Estimated by a model fitted to DFT

With surrogate r²SCAN+rVV10, we obtain for tetragonal TlInSe2(110) deposited on fluorite-type HgF2(110) a work of separation per unit area of 1.4 J/m2.
With surrogate r²SCAN+rVV10, we obtain for trigonal Ta2C(10-10) deposited on cubic InP(100) (remark: this method failed a lab check: work of separation) a work of separation per unit area of 3.4 J/m2.